Neural-network predictions for known or invented materials:

Formula  Space group  Case  Method  Remark  Result
lithium thallium thorium telluride LiTlThTe₃  No. 63  -  ML-r²SCAN+rVV10  -  average electron effective mass 0.84 m0
Ag2HgSiSe4  I-4  Se on Si's site, in the growth that favours it most  ML-r²SCAN with HSE06 band edges  further charges may be stable  defect formation enthalpy with the Fermi energy at midgap 1.35 eV
ZrSn2O6  Pbcn  (101) surface  ML-DFT (r2SCAN)  -  surface energy per unit area 1.51 J/m2
Hf₃Ru₂Ir intermetallic  No. 123  -  ML-DFT (r2SCAN)  -  heat of formation -0.90 eV per atom